Neural-network predictions for real and hypothetical materials (not first-principles results).

Calculations on tungsten chromium boride (WCrB2) in I4_1md with ML-r²SCAN yield a bulk modulus of 306 GPa. With ML-r2SCAN+rVV10, we obtain for Ta5SbO15 in P4/n a bulk modulus of 146 GPa.